Estimates, from a fitted model

# ML-estimated average atomic volume [Å³]; ML-estimated compression modulus [GPa]
LiBBr4: 27.8 9.8
SbCBr4NO: 28.0 9.5
LaAgW2O8: 13.89 97
RbIH2O3: 15.88 20.4
Zn3H2As2O9: 11.86 70
Er0.02Sm2.98NbO7: 13.92 131
As2Se2O3: 19.62 17.8
Zn2GeSe4 [I-42m]: 23.7 44.6
Sr4Mn2NiO9: 12.80 134
Ti0.12Nb2.88Si: 16.77 181
Na2AsH11O8 [Pmn2_1]: 9.78 22.5
VRe2BiO11: 15.04 44.3
EuH6Mo6N4: 9.84 174
OCoP: 11.01 189
YInP2H5NO9: 10.62 52
NaP5H8NO4: 12.75 14.5
C3F6InNNaS2: 16.16 15.6
DyAl3H12: 10.91 30.7
La2MgHgO5: 14.29 119
Au4SnP10: 19.14 96
InMo4Se4Te4 [F-43m]: 23.6 63
O9H7N7: 10.29 11.6
TbMg3P3: 21.5 63
K9O3Tl4: 30.2 21.4
GdYO4: 13.23 155
Ca4Co2Se4Sr: 24.9 48.7
LiMg6AgH6N4: 10.87 60
RbNdS2O8: 13.91 52
Cu0.99Cr0.01: 11.83 140
CeCd3Ru2S9: 20.5 75
BaVCO3F2: 13.16 58
K2TaAgSe4 [Fddd]: 30.6 16.7